Estimates for ideal, clean interfaces

## cubic ErSb(100) on C15 ScNi2(111)
ML-predicted r2SCAN+rVV10 results
W_sep: 2.4 J/m2

## kagome CoSn(0001) on hexagonal BeO(10-10)
ML-predicted r2SCAN+rVV10 results
remark: this method failed a lab check: work of separation
W_sep: 1.3 J/m2

## Fm-3m TiC(100) on P6/mmm ScB2(0001)
ML-predicted r2SCAN+rVV10 results
W_sep: 4.2 J/m2

## Fm-3m ErSb(100) on Fd-3m ZnCr2O4(100)
ML-predicted r2SCAN+rVV10 results
remark: this method failed a lab check: work of separation
W_sep: 2.1 J/m2

## bcc Na(110) on cubic Rb2Te(111)
ML-predicted r2SCAN+rVV10 results
remark: this method failed a lab check: work of separation
W_sep: 0.2 J/m2

## cubic TiW(110) [bcc (110)] on C15 NdPt2(110)
ML-predicted r2SCAN+rVV10 results
W_sep: 4 J/m2

## hexagonal Ti2InN(0001) on rock-salt MgO(100)
ML-predicted r2SCAN+rVV10 results
remark: this method failed a lab check: work of separation
W_sep: 1 J/m2

## R-3m RbSmO2(10-14) on Pnma YAlO3(001)
ML-predicted r2SCAN+rVV10 results
W_sep: 1 J/m2

## scheelite-structured CaMoO4(001)–Zr(0001) interface
ML-predicted r2SCAN+rVV10 results
remark: this method failed a lab check: a work of adhesion's change between two substrates
W_sep: 2.8 J/m2

## orthorhombic NiSi(001) on rock-salt HgPo(100)
ML-predicted r2SCAN+rVV10 results
W_sep: 1.7 J/m2

## cubic CsBr(110) on cubic TbNiSb(100)
ML-predicted r2SCAN+rVV10 results
W_sep: 0.6 J/m2

## cubic LaRu2(100) on hexagonal LaZn5(10-10)
ML-predicted r2SCAN+rVV10 results
W_sep: 3.1 J/m2

## orthorhombic Nb2B3(010) on monoclinic TaS3(10-1)
ML-predicted r2SCAN+rVV10 results
W_sep: 2.5 J/m2

## I4/mmm In(101) on Immm Ti3B4(001)
ML-predicted r2SCAN+rVV10 results
W_sep: 2.6 J/m2

## rhombohedral Ti5Al2C3(0001) on hexagonal Ta3AlC2(0001)
ML-predicted r2SCAN+rVV10 results
W_sep: 5.3 J/m2

## Fm-3m VH2(111) on P-3m1 PtS2(0001)
ML-predicted r2SCAN+rVV10 results
remark: this method failed a lab check: work of separation
W_sep: 1 J/m2